Output of a DFT surrogate for real and hypothetical materials (not simulated directly).

When amorphous Si51Al41Ca8 oxide is calculated with ML-r²SCAN+rVV10 (remark: a learned potential made the glass), the mass per unit volume is 2.57 g/cm^3. We ran ML-r²SCAN+rVV10 on a-Te₈₄Se₁₆ (remark: a learned potential made the glass) and found that its mass per unit volume is 5.60 g/cm^3. When amorphous Hf54Lu46 oxynitride with 28% N is calculated with ML-r²SCAN+rVV10 (remark: a learned potential made the glass), the mass per unit volume is 9.70 g/cm^3. We ran ML-r²SCAN+rVV10 on amorphous Hf70Al18La12 oxide (remark: a learned potential made the glass) and found that its mass per unit volume is 8.17 g/cm^3. When a-Hf₀.₈₇La₀.₁₃O₁.₇₃₉N₀.₁₃₁ is calculated with ML-r²SCAN+rVV10 (remark: a learned potential made the glass), the mass per unit volume is 9.10 g/cm^3. We ran ML-r²SCAN+rVV10 on amorphous 34.3Ta₂O₅·46.7SiO₂·11.7Al₂O₃·7.3HfO₂ (remark: a learned potential made the glass) and found that its mass per unit volume is 5.30 g/cm^3. We ran ML-r²SCAN+rVV10 on amorphous 62HfO₂·26.6La₂O₃·11.4SiO₂ (remark: a learned potential made the glass) and found that its mass per unit volume is 7.41 g/cm^3. We ran ML-r²SCAN+rVV10 on amorphous 37.2B₂O₃·28.1Al₂O₃·34.7SiO₂ (remark: a learned potential made the glass) and found that its mass per unit volume is 2.26 g/cm^3. We ran ML-r²SCAN on Co₅₆Nb₂₁P₂₃ amorphous alloy (remark: a learned potential made the glass) and found that its mass per unit volume is 8.07 g/cm^3. When amorphous 67SiO₂·13.6Na₂O·11.4ZrO₂·8TiO₂ is calculated with ML-r²SCAN+rVV10 (remark: a learned potential made the glass), the mass per unit volume is 2.69 g/cm^3. When amorphous 38.9Al₂O₃·61.1TiO₂ is calculated with ML-r²SCAN+rVV10 (remark: a learned potential made the glass), the mass per unit volume is 3.56 g/cm^3. We ran ML-r²SCAN+rVV10 on a-As₃₁Te₄₈S₂₁ (remark: a learned potential made the glass) and found that its mass per unit volume is 4.84 g/cm^3.